Estimated by a model fitted to DFT

compound	space group	case	functional	result
cubic Y2O3	Ia-3	Ta on Y's site next to interstitial H	ML-HSE	pairing energy (isolated defects minus complex) for neutral defects 3.67 eV
ZrO₂	P4₂/nmc	diffusion of the N(O)-V(O) complex, tetragonal, q=-1	ML-estimated r²SCAN	migration barrier 2.32 eV
HfO2	Pca21	W on Hf's site next to interstitial Na	ML-estimated HSE	pairing energy (isolated defects minus complex) for neutral defects 1.32 eV
SnO₂	P4₂/mnm	diffusion of interstitial Co, rutile, q=+1	ML-predicted r²SCAN	migration barrier 0.48 eV